Machine-learning estimates, not calculations

Compound; Method; Separation work [J/m2]
bcc Na(110) on bcc Li(100); ML-predicted r2SCAN+rVV10; 0.66